According to ML-r2SCAN+rVV10 with HSE06 band edges, hexagonal rhenium(10-10)/orthorhombic LaOS(110) (remark: this method failed a lab check) has a Φ_Bn of 1.69 eV. At the ML-r²SCAN level, MgSnHg3WO8 [P-1, #2] (calculated at 300 K) shows a κ_L (isotopically pure) of 2.78 W/mK.